ML estimates for real and hypothetical materials (not simulated directly):

Calculations on BaNa3Hf3Nb3O21 (space group Pbcn) with ML-HSE yield a predicted bandgap of 4.7 eV.
Calculations on a Ti3SiC2 contact on SiGe(110) with ML-r2SCAN with HSE06 band edges (remark: this method failed a lab check) yield an electron Schottky barrier of 0.6 eV.